Calculated results with some random noise added

[approximate HSE06] monoclinic HfO2, Lu on Hf's site next to Mg on Hf's site (remark: the host may rearrange around Lu_Hf–Mg_Hf(+1); the host may rearrange around Mg_Hf(+1)): energy released by the reaction Lu_Hf(0) + Mg_Hf(+1) → Lu_Hf–Mg_Hf(+1) = 0.37 eV